Values estimated by a neural network for real and hypothetical materials (not calculations):

Q: What does an ML model of a learned potential give for amorphous Si72Ti15Al13 oxide?
A: The density is 2.33 g/cm³.

Task: estimate the ML model of a learned potential result for a-Ga55Se45 (at.%).
Answer: density 4.63 g/cm³

Task: estimate the ML model of a learned potential result for a-Ge14Sb35Te27Se24 (at.%).
Answer: density 5.51 g/cm³

Task: estimate the ML model of a learned potential result for amorphous Si55Ta45 oxynitride with 7% N.
Answer: density 4.42 g/cm³

Task: estimate the ML model of a learned potential result for amorphous Ge13As7Te80.
Answer: density 5.47 g/cm³

Q: What does an ML model of a learned potential give for amorphous Sb18Si23As6S53?
A: The density is 2.65 g/cm³.

Task: estimate the ML model of a learned potential result for a-Ge37As16S47 (at.%).
Answer: density 3.50 g/cm³

Q: What does an ML model of a learned potential give for a-Ge28As29Sb13Te24Se6 (at.%)?
A: The density is 5.25 g/cm³.

Q: What does an ML model of a learned potential give for amorphous Sb41Mg33La18Ti8 oxynitride with 23% N?
A: The density is 4.87 g/cm³.

Task: estimate the ML model of a learned potential result for a-Ga4As38Te13Se45 (at.%).
Answer: density 4.55 g/cm³

Q: What does an ML model of a learned potential give for a-(MgO)0.831(Al2O3)0.093(SiO2)0.077?
A: The density is 2.89 g/cm³.

Q: What does an ML model of a learned potential give for a-Ga17Ge20S63 (at.%)?
A: The density is 3.00 g/cm³.